Estimates, from a fitted model

Columns: ML-estimated melting temperature [kelvin]; ML-estimated Debye temperature Θ_D [K]
Y<sub>3</sub>Sn<sub>5</sub>, 1444 254
La<sub>26</sub>In<sub>9</sub>Ir<sub>8</sub>, 1194 166
SiSnS3, 942 225
MnIr<sub>2</sub>Ag, 1752 276
Na<sub>6</sub>La<sub>2</sub>HgI<sub>14</sub>, 709 118
LaSc, 1299 201
LuBr3 [R-3], 1216 136
Gd<sub>3</sub>Ni<sub>4</sub>, 1208 225